Approximate values from a learned model.

ML-r2SCAN with HSE06's shift gives Ge–Te–Se glass (13 at.% Ge, 10 at.% Te and 77 at.% Se) (remark: a learned potential made the glass; this method failed a lab check) a predicted Tauc-plot optical bandgap of 1.4 eV.

ML-r2SCAN with HSE06's shift gives HfTaOx glass (Hf:Ta = 81:19) (remark: a learned potential made the glass; this method failed a lab check) a predicted Tauc-plot optical bandgap of 5.0 eV.

ML-r2SCAN with HSE06's shift predicts that Ga–Ge–Se glass (36 at.% Ga, 18 at.% Ge and 46 at.% Se) (remark: a learned potential made the glass; this method failed a lab check) has a predicted Tauc-plot optical bandgap of 1.1 eV.

ML-r2SCAN with HSE06's shift gives amorphous Ta76Si18Al6 oxide (remark: a learned potential made the glass; this method failed a lab check) a predicted Tauc-plot optical bandgap of 4.8 eV.

ML-r2SCAN with HSE06's shift gives amorphous Ta56Si23La14Hf7 oxide (remark: a learned potential made the glass; this method failed a lab check) a predicted Tauc-plot optical bandgap of 4.9 eV.

ML-r2SCAN with HSE06's shift gives amorphous Ta58Ti25Nb17 oxide (remark: a learned potential made the glass; this method failed a lab check) a predicted Tauc-plot optical bandgap of 4.3 eV.

ML-r2SCAN with HSE06's shift gives BaBMgOx glass (Ba:B:Mg = 50:39:11) (remark: a learned potential made the glass; this method failed a lab check) a predicted Tauc-plot optical bandgap of 5.3 eV.

ML-r2SCAN with HSE06's shift gives amorphous Nb29S42Se29 (remark: a learned potential made the glass; this method failed a lab check) a predicted Tauc-plot optical bandgap of 1.8 eV.